# Output of a DFT surrogate for real and hypothetical materials

| Crystal | Symmetry | System | Method | Surface energy [J/m^2] |
|---|---|---|---|---|
| Sr2Mg3Cu5O10(-111) | P1 | - | ML-r2SCAN+U+rVV10 | 1.2 |
| K2BeBr4(11-21) | P-62m | - | ML-r2SCAN+rVV10 | 0.2 |
| Cs2HgSbBr6(001) | I4/mmm | - | ML-DFT (r2SCAN) | 0.1 |
| LaRhSn(30-31) | P-62m | - | ML-DFT (r2SCAN) | 1.1 |
| Pr2Ni8P(111) | Amm2 | - | ML-r2SCAN+rVV10 | 2.0 |
| CdZn2Te3(100) | P4_2/mnm | - | ML-r2SCAN+rVV10 | 0.4 |
| Mn3V(PO4)6(10-11) | R3 | - | ML-DFT (r2SCAN) | 0.8 |
| Li2B2O4(OH)4 | P1 | (1-11) surface | ML-DFT (r2SCAN) | 0.4 |
| Ti3NiMg2(10-13) | P-3m1 | - | ML-r2SCAN+rVV10 | 1.7 |
| NaYI4(120) | P2/c | - | ML-DFT (r2SCAN) | 0.1 |
| SiSe2(112) | I-4 | - | ML-DFT (r2SCAN) | 0.5 |
| TiNb2C3(0001) | P-3m1 | - | ML-r2SCAN+rVV10 | 3.8 |
| BaGe2O4(010) | Cmmm | - | ML-DFT (r2SCAN) | 0.5 |
| BaSe3(110) | P-42_1m | - | ML-r2SCAN+rVV10 | 0.5 |
| Mg16Se15O(211) | I-43m | - | ML-DFT (r2SCAN) | 0.8 |
| MgSiC2(201) | P4_2/mmc | - | ML-DFT (r2SCAN) | 1.0 |
| CaY2Cu3 | P4/mmm | (103) surface | ML-DFT (r2SCAN) | 1.0 |
| HfPtAl(20-21) | P-62m | - | ML-DFT (r2SCAN) | 2.0 |
| LaGe3 | R-3m | (0001) surface | ML-r2SCAN+rVV10 | 0.8 |
| TaVCo(121) | Imma | - | ML-DFT (r2SCAN) | 3.0 |
| Na2LaPuSe4(201) | P2/m | - | ML-r2SCAN+rVV10 | 0.6 |
| VMnCu4 | P21/m | (210) surface | ML-DFT (r2SCAN) | 1.8 |
| PN9Se(110) | P2_1/c | - | ML-r2SCAN+rVV10 | 0.1 |
| Ga4ReMoO10(100) | P2_1/c | - | ML-DFT-PBEsol | 1.0 |
| CrNaO2(10-1) | P2_1/c | - | ML-r2SCAN+U | 1.0 |
| TlBF4(21-31) | P-6 | - | ML-DFT (r2SCAN) | 0.2 |
| AgHgZnAlTe4(110) | I-4 | - | ML-r2SCAN+rVV10 | 0.4 |
| SrGe4O9 | P321 | (10-11) surface | ML-r2SCAN+rVV10 | 1.3 |
| YAg2Al2 | P4/nmm | (101) surface | ML-DFT (r2SCAN) | 1.3 |
| Pt9Ga3B4(10-10) | P-62c | - | ML-DFT (r2SCAN) | 1.4 |
| RbK2Mn2F7 | I4/mmm | (100) surface | ML-r2SCAN+U | 0.4 |
| Na3Ga3N4(100) | I-42m | - | ML-DFT (r2SCAN) | 0.9 |